Machine-learning estimates for materials that may not exist (not first-principles results):

Sr$_x$Pb$_{1-x}$TiO$_3$ (x = 0.5)/Ca$_{0.5}$Pb$_{0.5}$Hf$_{0.75}$Ti$_{0.25}$O$_3$ heterojunction on a (001) SrTiO$_3$ substrate by an ML model of a dielectric-dependent hybrid + spin-orbit coupling (remark: this method failed a lab check) => electron barrier from the first layer into the second 0.84 eV
In$_6$Cd$_3$Se$_4$S$_8$ in P4/nbm by ML-evGW0 => estimated band gap 2.51 eV
Mn$_3$B$_7$O$_{13}$Cl in R3c by ML-r2SCAN+U (remark: without LO-TO splitting) => top optical phonon 1327 cm⁻¹
NbAgKCsS$_4$ in P3m1 by ML-r2SCAN+rVV10 => mean lattice thermal conductivity with one isotope of each element at 300 K by the Boltzmann equation in r2SCAN 0.44 W/(m K)